compound & symmetry & functional & estimated direct gap E$_g$^dir [eV] \\
\hline
AsOH & I-42d & ML-HSE & 4.54 \\
Y$_2$S$_3$O$_{12}$ & Pbcn & ML-r2SCAN+U & 6.45 \\
Y4Te2SeS4 & C2/m & ML-HSE & 2.36 \\
Sr3CaPa2Te9 & P21/c & ML-r²SCAN & 0.97 \\
Bi$_2$SiO$_4$S & P4/mmm & ML-HSE & 2.78 \\
ZnF$_4$ & R-3m & ML-r2SCAN+U & 1.59 \\
Sr$_2$Ag$_2$AsAt & P-1 & ML-r2SCAN+rVV10 & 0.49 \\
Si$_3$CO$_4$ & R-3m & ML-r²SCAN & 4.87 \\